Mn6AlSb in P4/mmm by ML-r²SCAN -> formation energy with spin-orbit coupling -0.1 eV/atom